{"compound": "ErZn12 on top of 6H-SiC(000-1)", "method": "ML-r2SCAN with HSE06 band edges", "remark": "this method failed a lab check; 4f levels left out", "n-SBH [eV]": 2.41}
{"compound": "PdCu3 on top of InGaP2(001)", "method": "ML-r2SCAN with HSE06 band edges", "remark": "this method failed a lab check", "n-SBH [eV]": 0.88}
{"compound": "Y3Si5 on top of 4H-SiC(000-1)", "method": "ML-r2SCAN with HSE06 band edges", "remark": "this method failed a lab check", "n-SBH [eV]": 2.08}
{"compound": "V2C on top of N-terminated diamond(001)", "method": "ML-r2SCAN with HSE06 band edges", "remark": "this method failed a lab check", "n-SBH [eV]": 3.37}
{"compound": "Ru2P on c-BN(110)", "method": "ML-r2SCAN with HSE06 band edges", "remark": "this method failed a lab check", "n-SBH [eV]": 3.02}
{"compound": "RhPb2 on top of ZnO(0001)", "method": "ML-r2SCAN with HSE06 band edges", "remark": "this method failed a lab check", "n-SBH [eV]": -0.53}
{"compound": "Nb3Rh on top of AlN(0001)", "method": "ML-r2SCAN with HSE06 band edges", "remark": "this method failed a lab check", "n-SBH [eV]": 2.70}
{"compound": "MoB on top of AlP(001)", "method": "ML-r2SCAN with HSE06 band edges", "remark": "this method failed a lab check", "n-SBH [eV]": 0.77}
{"compound": "Cr3Ge on top of GaN(10-10)", "method": "ML-r2SCAN with HSE06 band edges", "remark": "this method failed a lab check", "n-SBH [eV]": 0.96}
{"compound": "LaC2 on top of ZnTe(110)", "method": "ML-r2SCAN with HSE06 band edges", "remark": "this method failed a lab check", "n-SBH [eV]": 0.62}
{"compound": "LaOs2 on top of AlGaN2(000-1)", "method": "ML-r2SCAN with HSE06 band edges", "remark": "this method failed a lab check", "n-SBH [eV]": 2.44}
{"compound": "YNi on AlN(000-1)", "method": "ML-r2SCAN with HSE06 band edges", "remark": "this method failed a lab check", "n-SBH [eV]": 2.18}
{"compound": "Ta2Co on AlGaN2(10-10)", "method": "ML-r2SCAN with HSE06 band edges", "remark": "this method failed a lab check", "n-SBH [eV]": 1.49}
{"compound": "TiGe2 on α-Ga2O3(0001)", "method": "ML-r2SCAN with HSE06 band edges", "remark": "this method failed a lab check", "n-SBH [eV]": 0.39}
{"compound": "RuB2 on top of GaAs(110)", "method": "ML-r2SCAN with HSE06 band edges", "remark": "this method failed a lab check", "n-SBH [eV]": 0.52}
{"compound": "ScPd3 on top of AlN(10-10)", "method": "ML-r2SCAN with HSE06 band edges", "remark": "this method failed a lab check", "n-SBH [eV]": 2.67}
{"compound": "VRh on InGaP2(110)", "method": "ML-r2SCAN with HSE06 band edges", "remark": "this method failed a lab check", "n-SBH [eV]": 0.81}
{"compound": "Y5Ge3 on top of 3C-SiC(001)", "method": "ML-r2SCAN with HSE06 band edges", "remark": "this method failed a lab check", "n-SBH [eV]": 0.42}
{"compound": "WN on SiGe(001)", "method": "ML-r2SCAN with HSE06 band edges", "remark": "this method failed a lab check", "n-SBH [eV]": 0.61}
{"compound": "Nb3Sn on ZnO(0001)", "method": "ML-r2SCAN with HSE06 band edges", "remark": "this method failed a lab check", "n-SBH [eV]": -0.58}
{"compound": "TiC on top of ZnSe(001)", "method": "ML-r2SCAN with HSE06 band edges", "remark": "this method failed a lab check", "n-SBH [eV]": 0.60}
{"compound": "Ru2P on top of Ge(001)", "method": "ML-r2SCAN with HSE06 band edges", "remark": "this method failed a lab check", "n-SBH [eV]": 0.55}
{"compound": "EuSi2 on top of α-Ga2O3(0001)", "method": "ML-r2SCAN with HSE06 band edges", "remark": "this method failed a lab check", "n-SBH [eV]": 0.12}
{"compound": "TiRh3 on top of 6H-SiC(0001)", "method": "ML-r2SCAN with HSE06 band edges", "remark": "this method failed a lab check", "n-SBH [eV]": 1.32}